Values estimated by a neural network for materials that may not exist (not calculations)

## ML h-BN/1T-TaS₂
ML-r2SCAN+rVV10 with HSE06 band edges results
remark: this method failed a lab check
n-type barrier height: 3.9 eV

## RuGe₂ (space group C2/m, #12)
ML-r2SCAN meta-GGA results
ħω_p: 1.2 eV

## ZrBiSbO₆ (space group P3̄1c, #163), Br on the O site
ML-r2SCAN with HSE06 band edges results
remark: further charges may be stable
(1+/0) defect level above the top of the valence band: 2.8 eV

## Al₀.₆₈₇₅In₀.₃₁₂₅P–Ge heterointerface, coherently strained to (001)-oriented GaAs
ML-HSE06 with spin–orbit coupling results
remark: this method failed a lab check
CBM of the second layer relative to the first layer: 0.1 eV

## Cu₃Mg₂Y (space group P6₃/mmc, #194)
ML-r2SCAN meta-GGA results
heat of formation: -0.1 eV/atom

## crystalline Au₃Sr in contact with a-ZrO₂
ML-r2SCAN meta-GGA results
remark: a learned potential made the glass; this method failed a lab check
effective workfunction Φ_eff: 3.9 eV

## ordered Sr₀.₇₅Ca₀.₂₅O (space group Pm3̄m, #221), Se interstitial defect
an ML model of the study of a defect (r2SCAN, against HSE06's band edges) results
remark: further charges may be stable
defect formation energy (DFE) with E_F at the center of the band gap, under defect-favoring growth conditions: 4.6 eV

## Na₁₆BeCd₇Br₃₂ (312̄) surface (space group C2/m, #12)
ML-r2SCAN meta-GGA results
ionization potential: 6.7 eV

## Ru₃Mn₂Sc (space group P4/mmm, #123)
ML-r2SCAN meta-GGA results
estimated energy band gap: 0.0 eV

## ordered In₁.₅Ga₀.₅O₃ (space group Ia3̄, #206)
ML-r2SCAN meta-GGA results
bulk elastic modulus: 175 GPa

## glassy Al–Si–Y–O–N (16.9 at.% Al, 16 at.% Si, 9.3 at.% Y, 30.6 at.% O and 27.2 at.% N)
ML-r2SCAN+rVV10 results
remark: a learned potential made the glass
mass per unit volume: 3.6 g/cc

## AgPaScCs₃Te₆ (space group P1̄, #2)
ML-r2SCAN meta-GGA results
clamped-ion permittivity ε_∞ computed with the r2SCAN functional: 6.6

## Ru₄Cr (space group R3̄m, #166)
ML-r2SCAN meta-GGA results
bulk elastic modulus: 277 GPa

## ScGe(010) on MoN(112̄0)
ML-r2SCAN+rVV10 results
remark: this method failed a lab check
work per unit area to separate the interface into two free surfaces: 3.0 J m⁻²

## strontium chromite (space group P4/mbm, #127)
ML-r2SCAN+U results
remark: without LO-TO splitting
highest-frequency Γ mode without LO–TO splitting: 705 cm-1

## AgCu₂ (0001) surface (space group P3̄m1, #164)
ML-r2SCAN meta-GGA results
vacuum work function: 4.4 eV